Calculated results with some random noise added

- 3C-SiC (F-43m), V_Si-B_Si pair: approximate DFT-HSE06 (remark: B_Si–v_Si can rearrange into a lower defect; v_Si can rearrange into a lower defect) binding energy (positive if they attract) (B_Si(-1) + v_Si(-1) → B_Si–v_Si(-2)) -0.19 eV
- α-quartz SiO2 (P3221), N_O-N_O pair: approximate DFT-HSE06 (remark: the host may rearrange around N_O–N_O(0); N_O–N_O(0) may not be converged) transition level above valence band (0/-1) 4.7 eV
- monoclinic HfO2, W_Hf-Sc_Hf pair: approximate DFT-HSE06 binding energy (positive if they attract) (Sc_Hf(-1) + W_Hf(+1) → Sc_Hf–W_Hf(0)) 0.49 eV
- wurtzite AlN (P63mc), Li_Al-C_N pair: approximate DFT-HSE06 (remark: C_N–Li_Al(+3) can rearrange into a lower defect; C_N–Li_Al(+2) has rearranged away from the named sites; C_N–Li_Al can rearrange into a lower defect) transition level above valence band (+3/+2) 0.93 eV
- wurtzite GaN (P63mc), Be_i-P_N pair: approximate DFT-HSE06 (remark: the host may rearrange around P_N–Be_i(0)) transition level above valence band (+2/0) 3.19 eV
- β-Ga2O3, N_O-Mg_Ga pair: approximate DFT-HSE06 transition level above valence band (0/-1) 2.28 eV
- monoclinic ZrO2 (P21/c), Ca on Zr's site next to Cl on O's site: approximate DFT-HSE06 (remark: the host may rearrange around Ca_Zr–Cl_O(+2); a lower state of Ca_Zr–Cl_O(+2) may be missing; the host may rearrange around Ca_Zr–Cl_O(+1)) transition level above valence band (+2/+1) 0.57 eV
- α-Al2O3 (R-3c), H_i-Ge_Al pair: approximate DFT-HSE06 transition level above valence band (0/-1) 5.98 eV